Approximate values from a learned model for known or invented materials (not first-principles results).

ML-r2SCAN run on Be2GeO4 [I4/mmm], Be and Ge on each other's sites, charge: 0 finished: energy required to interchange two atoms on nearby lattice sites = 1.50 eV
ML-r2SCAN+U run on Ca7NiO8 [P4/mmm], Ca and Ni on each other's sites, charge: 0 finished: energy required to interchange two atoms on nearby lattice sites = 0.40 eV
ML-r2SCAN run on ZrPt3 [Pm-3m], Pt and Zr on each other's sites, charge: 0 finished: energy required to interchange two atoms on nearby lattice sites = 3.69 eV
ML-r2SCAN run on TiNiC8 [P-31c], Ti–Ni antisite pair, charge: 0 finished: energy required to interchange two atoms on nearby lattice sites = 1.51 eV
ML-r2SCAN run on YIr2Ge2 [I4/mmm], Ir–Ge antisite pair, charge: 0 finished: energy required to interchange two atoms on nearby lattice sites = 2.79 eV
ML-r2SCAN run on Ca8AgSn2 [C2/m], Ag–Sn antisite pair, charge: 0 finished: energy required to interchange two atoms on nearby lattice sites = 0.36 eV
ML-r2SCAN run on Sr2YTa3O11 [Immm], Y–Sr antisite pair, charge: 0 finished: energy required to interchange two atoms on nearby lattice sites = 0.44 eV
ML-r2SCAN run on TiFeCuAl [F-43m], Fe–Cu antisite pair, charge: 0 finished: energy required to interchange two atoms on nearby lattice sites = 0.07 eV
ML-r2SCAN+rVV10 run on RbCu2PaS4 [Cmcm], Rb–S antisite pair, charge: 0 finished: energy required to interchange two atoms on nearby lattice sites = 4.42 eV
ML-r2SCAN run on Cu3Pd [P1], Pd–Cu antisite pair, charge: 0 finished: energy required to interchange two atoms on nearby lattice sites = 0.20 eV
ML-r2SCAN run on TaBe3MoPd3 [I4/mmm], Mo–Pd antisite pair, charge: 0 finished: energy required to interchange two atoms on nearby lattice sites = 0.94 eV
ML-r2SCAN+rVV10 run on Li2Ca8Mn3P8 [R3m], Ca–Mn antisite pair, charge: 0 finished: energy required to interchange two atoms on nearby lattice sites = 1.81 eV
ML-r2SCAN run on ZrIn [Cmcm], In and Zr on each other's sites, charge: 0 finished: energy required to interchange two atoms on nearby lattice sites = 2.02 eV
ML-r2SCAN run on V5In3B [P6_3/mcm], B–In antisite pair, charge: 0 finished: energy required to interchange two atoms on nearby lattice sites = 2.80 eV
ML-r2SCAN run on NbIrSn [F-43m], Nb and Sn on each other's sites, charge: 0 finished: energy required to interchange two atoms on nearby lattice sites = 2.72 eV
ML-r2SCAN run on TiCuAg2 [Pmmn], Ti–Ag antisite pair, charge: 0 finished: energy required to interchange two atoms on nearby lattice sites = 0.87 eV
ML-r2SCAN run on Tm2Rh12Si7 [P-6], Rh and Tm on each other's sites, charge: 0 finished: energy required to interchange two atoms on nearby lattice sites = 3.17 eV
ML-r2SCAN+rVV10 run on InIr2Br5 [I4/mcm], In–Ir antisite pair, charge: 0 finished: energy required to interchange two atoms on nearby lattice sites = 2.07 eV
ML-r2SCAN run on V7Cu [Fm-3m], Cu–V antisite pair, charge: 0 finished: energy required to interchange two atoms on nearby lattice sites = -0.06 eV
ML-r2SCAN run on Ni5CuZn3 [P-62m], Zn and Ni on each other's sites, charge: 0 finished: energy required to interchange two atoms on nearby lattice sites = 0.00 eV
ML-r2SCAN run on BaPtSi [P2_13], Pt–Si antisite pair, charge: 0 finished: energy required to interchange two atoms on nearby lattice sites = 2.22 eV
ML-r2SCAN run on CuPmErZn [P4mm], Pm–Er antisite pair, charge: 0 finished: energy required to interchange two atoms on nearby lattice sites = 0.05 eV
ML-r2SCAN run on EuPtSn [Pnma], Eu and Pt on each other's sites, charge: 0 finished: energy required to interchange two atoms on nearby lattice sites = 3.37 eV
ML-r2SCAN run on Ta2NbCr3O12 [P-3], Cr–Ta antisite pair, charge: 0 finished: energy required to interchange two atoms on nearby lattice sites = 0.79 eV
ML-r2SCAN run on YHfS3 [Pnma], Y–Hf antisite pair, charge: 0 finished: energy required to interchange two atoms on nearby lattice sites = 0.76 eV
ML-r2SCAN run on WIn [Cmcm], In–W antisite pair, charge: 0 finished: energy required to interchange two atoms on nearby lattice sites = 2.11 eV
ML-r2SCAN run on Y6HfS8 [Fm-3m], S–Hf antisite pair, charge: 0 finished: energy required to interchange two atoms on nearby lattice sites = 6.23 eV
ML-r2SCAN+rVV10 run on PdGeS3 [C2/m], Ge–Pd antisite pair, charge: 0 finished: energy required to interchange two atoms on nearby lattice sites = 2.66 eV
ML-r2SCAN run on ThPb3 [Pm-3m], Pb–Th antisite pair, charge: 0 finished: energy required to interchange two atoms on nearby lattice sites = 1.85 eV
ML-r2SCAN run on Ca3SnO [Pnma], Ca and Sn on each other's sites, charge: 0 finished: energy required to interchange two atoms on nearby lattice sites = 7.81 eV
ML-r2SCAN+rVV10 run on ordered In0.5Ga0.5Sb [R3m], Ga–In antisite pair, charge: 0 finished: energy required to interchange two atoms on nearby lattice sites = -0.16 eV
ML-r2SCAN run on LaAl3 [Pm-3m], Al and La on each other's sites, charge: 0 finished: energy required to interchange two atoms on nearby lattice sites = 2.71 eV